Output of a DFT surrogate for real and hypothetical materials (not first-principles results):

ML-r2SCAN run on monoclinic F7Na3Zr [Cm] finished: high-frequency relative permittivity = 1.98